According to ML-DFT (r2SCAN), Mn8GaCo2As5 (R3m) has a plasma frequency of 1.99 eV.